ML estimates for real and hypothetical materials (not first-principles results)

compound, symmetry, method, predicted band gap [eV]
yttrium indium zirconium nitride (Y2InZrN2), P-43m, ML-r2SCAN, 0.00